# Predictions of a model fitted to DFT for real and hypothetical materials

ML-HSE06 run on C13H11ClN2O2 (P-1) finished: estimated band gap = 3.52 eV
ML-r2SCAN+rVV10 run on Ag (111) on ZrO2-terminated BaZrO3 (001) (remark: this method failed a lab check) finished: work of separation = 0.83 J/m²